ML-r2SCAN with HSE06 band edges gives an O vacancy defect in trigonal BiNbTi2SrO9 (P-31c) (in the growth that favours it most) (remark: further charges may be stable) a midgap formation energy of 0.75 eV.
ML-r2SCAN+rVV10 with HSE06 band edges gives an I atom occupying a Se lattice site in rhombohedral Bi2TeSe2 (R-3m) (in the growth that favours it most) (remark: further charges may be stable) a midgap formation energy of 0.45 eV.
ML-r2SCAN with HSE06 band edges predicts that Pd on Tl's site in TlAlSe2 (I4/mcm) (in the growth that favours it most) (remark: further charges may be stable) has a midgap formation energy of 0.92 eV.
ML-r2SCAN+rVV10 with HSE06 band edges gives a Ce atom occupying an Ag lattice site in tetragonal AgCsO (I4/mmm) (in the growth that favours it most) (remark: further charges may be stable) a midgap formation energy of 5.00 eV.
ML-r2SCAN with HSE06 band edges predicts that a Pt vacancy defect in rhombohedral PtMgSr3O6 (R-3c) (in the growth that favours it most) (remark: further charges may be stable) has a midgap formation energy of 1.85 eV.
ML-r2SCAN with HSE06 band edges gives interstitial H in monoclinic Al2GaAs3 (Cc) (in the growth that favours it most) (remark: further charges may be stable) a midgap formation energy of 1.99 eV.
ML-r2SCAN with HSE06 band edges predicts that B on Si's site in Si3N4 (Fd-3m) (in the growth that favours it most) (remark: further charges may be stable) has a midgap formation energy of 3.30 eV.
an ML model of the study of a defect (r2SCAN+rVV10, against HSE06's band edges) predicts that K on the P site in orthorhombic KP (P212121) (remark: further charges may be stable) has a defect formation energy at mid-gap under the most favorable growth conditions of 1.92 eV.